Machine-learning estimates, not calculations

Formula & Theory & Remark & Work of separation [J/m²] \\
\hline
P63/mmc ScAl3C3(10-10) on P42/nmc ZrO2(101) & ML-r²SCAN+rVV10 & - & 1.1 \\
Ge(100)/SrO(100) & ML-r²SCAN+rVV10 & - & 0.7 \\
Hf5Te4(100)/KCl(110) & ML-r²SCAN+rVV10 & this method failed a lab check: work of separation & 0.3 \\
BaAg5(10-10)/ScN(100) & ML-r²SCAN+rVV10 & this method failed a lab check: work of separation & 0.9 \\
cubic C(110)/rhombohedral Al2O3(01-12) & ML-r²SCAN+rVV10 & - & 1.2 \\
Sc2C(0001)/FeAl6(001) & ML-r²SCAN+rVV10 & - & 2.8 \\
Ru5Si3(010)/Ni3Se2(10-11) & ML-r²SCAN+rVV10 & - & 2.3 \\
MoSe2(0001)/K2MgH4(001) & ML-r²SCAN+rVV10 & - & 0.3 \\
tetragonal GeO2(100)/CuAlTe2(110) & ML-r²SCAN+rVV10 & - & 0.9 \\
SrSi6N8(110)/LaCuOSe(101) & ML-r²SCAN+rVV10 & - & 1.4 \\
Li2Te(111)/rhombohedral MoS2(0001) & ML-r²SCAN+rVV10 & - & 0.2 \\
Pmn21 Cu2HgSiS4(110) on I41/amd TbPO4(100) & ML-r²SCAN+rVV10 & - & 0.4 \\
Zr(10-10)/RuO2(101) & ML-r²SCAN+rVV10 & - & 6.5 \\
P4/mmm FePt(101) on R-3m NaScO2(0001) & ML-r²SCAN+rVV10 & this method failed a lab check: work of separation & 0.6 \\
TiAl3(112)/SrSb2O6(10-12) & ML-r²SCAN+rVV10 & this method failed a lab check: work of separation & 2.2 \\
CoF2(110)/trigonal GeO2(10-10) & ML-r²SCAN+rVV10 & - & 1.3 \\